Within ML-r2SCAN+rVV10, CsPbPuCl6 (P21/c) is found to have an effective mass of holes of 42 mₑ.
A vacant yttrium site in Y2S3 (Pnma, no. 62) (in the growth regime where the defect forms most readily) was studied in ML-r2SCAN with HSE06 band edges (remark: further charges may be stable), where its formation energy with the Fermi level at midgap equals 2.15 eV.
Within ML-r2SCAN+rVV10 with HSE06 band edges, a tetragonal NbAs(101)/rhombohedral InF3(01-12) Schottky contact (remark: this method failed a lab check) is found to have an E_c − E_F at the interface of 0.43 eV.
a cubic Ag(111)/cubic PbSe(111) Schottky contact was studied in ML-r2SCAN+rVV10 with HSE06 band edges (remark: this method failed a lab check), where its E_c − E_F at the interface equals -0.02 eV.